C11H10O2 [P-1]; ML-r2SCAN and r2SCAN+rVV10; ε_s: 3.91
triclinic BiCo2AlO5 [P1]; ML-r2SCAN+U+rVV10; predicted band gap E_g: 1.61 eV